{"compound": "dirubidium peroxide", "space_group": "P-62m", "system": "F on the O site", "method": "ML-r2SCAN+rVV10 with HSE06 band edges", "remark": "further charges may be stable", "transition level ε(0/1-) measured from the VBM [eV]": 1.54}
{"compound": "Ca(111)/Re-ended ReB2(0001) interface", "method": "ML-r2SCAN+rVV10", "remark": "this method failed a lab check", "W_sep [J/m²]": 2.31}
{"compound": "KRbMnO2", "space_group": "Cccm", "method": "ML-HSE", "predicted band gap [eV]": 2.60}
{"compound": "2L-MnSb2Te4", "method": "ML-r2SCAN+rVV10", "remark": "this method failed a lab check", "work of separation W_sep [J/m²]": 0.314}
{"compound": "PbTiO3/LaScO3 on KNbO3(001)", "method": "an ML model of a dielectric-dependent hybrid+SOC", "remark": "this method failed a lab check", "band offset VBM(PbTiO3) − VBM(LaScO3) [eV]": 1.05}
{"compound": "Bi2S6O21", "space_group": "P-1", "system": "Fe on the O site", "method": "ML-r2SCAN+rVV10 with HSE06 band edges", "remark": "further charges may be stable", "transition level ε(1+/0) measured from the VBM [eV]": 2.98}
{"compound": "Ge16H13NO2", "space_group": "P21", "method": "ML-r2SCAN+rVV10", "hole effective mass mh* [mₑ]": 1.04}
{"compound": "Hg4SbP3", "space_group": "P21", "system": "(110) surface", "method": "ML-r2SCAN+rVV10", "VBM depth below vacuum [eV]": 5.08}
{"compound": "β-Ga1.75Al0.25O3/β-Al0.75In0.5Ga0.75O3 heterojunction on a (001) β-Al1.5In0.25Ga0.25O3 substrate", "method": "an ML model of a dielectric-dependent hybrid+SOC", "remark": "this method failed a lab check", "band offset CBM(β-Al0.75In0.5Ga0.75O3) − CBM(β-Al0.25Ga1.75O3) [eV]": -0.21}
{"compound": "hexagonal ZnO(11-20) covered by tetragonal MnPd(101)", "method": "ML-r2SCAN+rVV10 with HSE06 band edges", "remark": "this method failed a lab check", "barrier height ΦBn [eV]": 0.15}
{"compound": "cubic ScS(100) grown on tetragonal CuInSe2(101)", "method": "ML-r2SCAN+rVV10", "remark": "this method failed a lab check", "W_sep [J/m²]": 0.89}
{"compound": "cubic TaC(100) grown on tetragonal TeO2(110), fit 2", "method": "ML-r2SCAN+rVV10", "remark": "this method failed a lab check", "W_sep [J/m²]": 1.09}